Estimates, from a fitted model

ML-estimated formation enthalpy of ScN$_{2}$ is -1.00 eV/atom at RT.
pretty sure the ML-estimated formation enthalpy of Fe$_{2}$Sr (Imma) is 0.16 eV per atom
Exercise 4. Use the fact that the ML-estimated enthalpy of formation from the elements of GaBH3F3 is -1.54 eV/atom.
Importantly, the ML-estimated formation enthalpy of Ag$_{6}$Se$_{9}$Fe$_{4}$ is -0.39 eV/atom.